Surrogate-model predictions

Si at the Hf position adjacent to a Ni interstitial defect in ferroelectric orthorhombic hafnium oxide was studied in surrogate HSE, where its Eb for neutral pair from neutral constituents (energy released on pairing) equals 1.31 eV.